ML-r²SCAN shifted to the HSE06 gap predicts that Ba₂AsOBr₅ (No. 107) has an ordinary index no at 589 nm (E ⊥ c) of 2.16.
ML-r²SCAN+U shifted to the HSE06 gap gives SrLaCoO₄ (strontium lanthanum cobalt oxide) (No. 107) an ordinary index no at 589 nm (E ⊥ c) of 2.31.